Properties predicted by machine learning for real and hypothetical materials (not calculations):

formula  symmetry  method  unscreened plasma frequency [eV]
Sr₆Zr₂TiZn₉  P6/mmm, no. 191  ML-r²SCAN  2.47